Crystal & Space group & Method & Bulk modulus [GPa] \\
\hline
Ra6RhSe6S6 & R-3 & ML-r²SCAN & 35.0 \\
Li6PdH8 & Fm-3m, no. 225 & ML-r²SCAN & 39.1 \\
LaZr2Co2 & I4/mmm & ML-r²SCAN & 96 \\
UPd2Si2 & I4/mmm, no. 139 & ML-r²SCAN & 141 \\
La2IrAl8 & P4/mmm, no. 123 & ML-r²SCAN & 82 \\
V3Cr3Si2 & Pmm2, no. 25 & ML-r²SCAN & 215 \\
YInSe5S4 & C2/c, no. 15 & ML-r²SCAN & 19.5 \\
Ta2VSi6B3Pt3 & Cmcm, no. 63 & ML-PBEsol & 215 \\